| compound | space group | system | method | remark | result |
|---|---|---|---|---|---|
| RbBiTe$_{2}$ | R$\bar{3}$m | - | ML-DFT-r2SCAN | - | isotopically pure average lattice thermal conductivity at room temperature (r2SCAN, BTE) 1.1 W/(m K) |
| AlAs0.25P0.75/GaAs0.4375Sb0.5625 on In0.75Al0.25As(001) | - | - | ML-HSE06 + spin-orbit coupling | this method failed a lab check | CBO (GaAs$_{0.4375}$Sb$_{0.5625}$ − AlAs$_{0.25}$P$_{0.75}$) 0.2 eV |
| V(110) on MgF2(101) (rutile structure) | - | - | ML-r²SCAN+rVV10 with HSE06 band edges | - | n-type SBH 2.8 eV |
| Co$_{2}$TeOs$_{2}$O$_{8}$ | I$\bar{4}$2m | - | ML-DFT-r2SCAN | - | ε(0) 19 |
| Li$_{2}$CuSn$_{2}$ | C2/m | - | ML-DFT-r2SCAN | - | heat of formation -0.3 eV per atom |
| Sr$_{4}$Ca$_{8}$As$_{7}$P | C2 | at a temperature of 300 K | ML-r²SCAN+rVV10 | - | isotopically pure κ$_{ph}$ 1.5 W/(m K) |
| Sc2LaAsO6 | P4mm | (111) surface, from the bulk band edges | ML-DFT-HSE06 | - | ionization energy 5.8 eV |
| ThZr$_{2}$F$_{12}$ | C2/m | - | ML-DFT-r2SCAN | - | ε(0) 11 |
| WSSe monolayer (S side down) on a TiN(110) electrode | - | - | ML-r²SCAN+rVV10 | - | energy per unit area to separate the interface into unrelaxed slabs 1.2 J/m2 |
| amorphous Si$_{0.9}$Sn$_{0.1}$O$_{1.71}$N$_{0.19}$/4H-SiC gate stack | - | - | ML-r²SCAN with hybrid band edges | a learned potential made the glass; this method failed a lab check | conduction band offset (barrier for electrons) 1.7 eV |
| SrPd2Bi2 | I4/mmm | (103) surface | ML-DFT-r2SCAN | - | surface energy γ 0.5 J/m2 |
| Pb$_{0.5}$Sr$_{0.5}$TiO$_{3}$–PbTi$_{0.75}$Hf$_{0.25}$O$_{3}$ heterointerface on BaSnO$_{3}$(001) | - | - | an ML model of a dielectric-dependent hybrid + spin-orbit coupling | this method failed a lab check | VBO (Sr$_{0.5}$Pb$_{0.5}$TiO$_{3}$ − PbHf$_{0.25}$Ti$_{0.75}$O$_{3}$) 0.0 eV |
| Y$_{3}$Pd$_{4}$Cl$_{4}$ | P$\bar{1}$ | - | ML-DFT-r2SCAN | - | modulus of elasticity in shear 14 GPa |
| monolayer Bi2Te3 on Td-WTe2 | - | - | ML-r²SCAN+rVV10 with HSE06 band edges | this method failed a lab check | n-type SBH -0.3 eV |
| TiV2C | Cmcm | - | ML-DFT-r2SCAN | - | resistivity ρ at 300 K 27 μΩ-cm |
| SrSi$_{6}$N$_{8}$ | Imm2 | substitutional sulfur impurity at the nitrogen site, under the most favorable growth conditions for the defect | ML-r²SCAN with HSE06 band edges | further charges may be stable | formation energy ΔE$_{f}$ with the Fermi level at the center of the bandgap 2.1 eV |
| R-3m KSmS2(10-14) on Fm-3m HgF2(110) | - | - | ML-r²SCAN+rVV10 with HSE06 band edges | 4f levels left out | VBO (KSmS$_{2}$ − HgF$_{2}$) 2.0 eV |
| orthorhombic YCuS$_{2}$(001) grown on tetragonal AlInP$_{2}$(100) [zincblende (110)] | - | - | ML-r²SCAN+rVV10 with HSE06 band edges | - | VBO (YCuS$_{2}$ − AlInP$_{2}$) -0.6 eV |
| Mg3Co | P63cm | - | ML-r²SCAN, quasi-harmonic to first order | - | average linear CTE at room temperature (r2SCAN) 16 ppm/°C |
| Bi$_{4}$CdS$_{7}$ | Cm | vacant sulfur site | ML-r²SCAN+rVV10 with HSE06 band edges | further charges may be stable | E(0/1-) - E$_{VBM}$ 1.5 eV |
| Sr$_{2}$Al$_{7}$Si | P$\bar{4}$m2 | - | ML-DFT-r2SCAN | - | plasma frequency ω$_{p}$ 4.7 eV |
| amorphous (Al$_{2}$O$_{3}$)$_{0.488}$(SrO)$_{0.4}$(Ta$_{2}$O$_{5}$)$_{0.112}$ | - | - | ML-DFT-r2SCAN | a learned potential made the glass | estimated bandgap energy with band tails included 4.1 eV |
| α-LiGaSiO$_{4}$ | - | Si–Li antisite pair, charge: 0 | ML-DFT-r2SCAN | - | close anti-site pair energy 3.9 eV |
| YLaCuSe$_{3}$ | P2$_{1}$/m | - | ML-DFT-HSE06 | - | estimated bandgap energy 0.0 eV |
| P213 OsSi(110) on Pmn21 AgCu2PS4(010) | - | - | ML-r²SCAN+rVV10 with HSE06 band edges | - | VBO (OsSi − AgCu$_{2}$PS$_{4}$) 0.9 eV |
| amorphous Si86Al10La4 oxynitride with 9% N | - | - | ML-DFT-HSE06 | a learned potential made the glass | estimated bandgap energy with band tails included 5.1 eV |
| Er$_{2}$Ta$_{3}$Sn$_{4}$ | P2$_{1}$/c | - | ML-DFT-r2SCAN | - | K$_{0}$ 121 GPa |
| Ca$_{2}$Au$_{3}$Zn | Pmm2 | - | ML-PBEsol + spin-orbit coupling | - | resistivity ρ at 300 K 16 μΩ-cm |
| Sc$_{2}$N | Pbcn | - | ML-DFT-r2SCAN | - | average linear thermal expansion coefficient at room temperature 7 ppm/°C |
| HgBiK$_{3}$O$_{4}$ | P2/c | - | ML-DFT-HSE06 | - | estimated bandgap energy 3.5 eV |
| amorphous Sb$_{33}$P$_{59}$Te$_{8}$ | - | - | ML-r²SCAN+rVV10 | a learned potential made the glass | ρ 4.5 g/cc |
| V$_{3}$Pt/6H-SiC(0001) stack | - | - | ML-r²SCAN with HSE06 band edges | this method failed a lab check | n-type SBH 0.8 eV |